Surrogate-model predictions for real and hypothetical materials (not calculations).

1. orthorhombic BaSr2SF16 [Pnnm], for T = 300 K: ML-r²SCAN median τ of heat-carrying phonons 2.25 ps
2. tetragonal Ba4BiPO [I4mm], for T = 300 K: ML-r²SCAN+rVV10 median τ of heat-carrying phonons 6.3 ps
3. In5Te5Br [Pmn21], at 300 K: ML-r²SCAN median τ of heat-carrying phonons 3.52 ps
4. orthorhombic Cu(BrO3)(OH) [Pnma], for T = 300 K: ML-r²SCAN+rVV10 median τ of heat-carrying phonons 6.1 ps